We used a machine-learned model to estimate what the named method would give for every value below; these are not calculations or measurements. Some random noise has been added.

For Be on Ge's site next to Sb on Si's site in zinc-blende SiGe (F-43m, an ordered alloy), estimated hybrid DFT (HSE06) gives the complex binding energy (neutral pair from neutral constituents, positive if bound) as 1.89 eV.
Modelling Cu at an interstitial site trapped by a vacancy whose nearest neighbours include four Bi in diamond cubic elemental silicon (remark: all defects neutral) with estimated hybrid DFT (HSE06), one finds that the interstitial trapping energy is 0.99 eV.
The estimated r2SCAN+rVV10 value of the impurity-modified work of separation for Sn(100) in contact with anti-anatase-type Mo2N(101) across an interface containing H at a dose of 1.2e15 cm^-2 (remark: this method has passed no lab check, and failed one on pairs that react) is 0.7 J m⁻².
Checked the estimated hybrid DFT (HSE06) pair binding energy for one C atom adsorbed on the sheet immediately neighbouring the Ta_W substitutional defect in monolayer WS2 (remark: all defects neutral) and got 1.31 eV.
